A fitted model's guesses for real and hypothetical materials.

compound, symmetry, case, method, remark, result
cubic K2PdCl6(111) on cubic Si(111), -, -, ML-r2SCAN+rVV10 with HSE06 band edges, -, valence band offset Ev(K2PdCl6) − Ev(Si) -1.04 eV
amorphous Sb41Ge21Se38, -, -, ML-r2SCAN+rVV10, a learned potential made the glass, density 5.35 g/cm^3
Pt3Mo7NbHf, #8, -, ML-r2SCAN meta-GGA, without LO-TO splitting, top zone-centre optical mode 276 cm^-1
a-Ba0.6Ge0.28Bi0.12, -, -, ML-r2SCAN meta-GGA, a learned potential made the glass, static relative permittivity εr 20.2
Cu3OsV2, #166, (01-12) slab, ML-r2SCAN meta-GGA, -, electron work function 4.33 eV
film of cubic Mo(110) on orthorhombic Bi2TeO6(010), -, -, ML-r2SCAN+rVV10, this method failed a lab check, work of separation 3.87 J m⁻²
Mg3Hf–a-HfO2 interface, -, -, ML-r2SCAN meta-GGA, a learned potential made the glass; this method failed a lab check, WF_eff 3.28 eV
"film of orthorhombic CrB(021) on hexagonal BN(0001), lattice match 2", -, -, ML-r2SCAN+rVV10, this method failed a lab check, work of separation 0.72 J m⁻²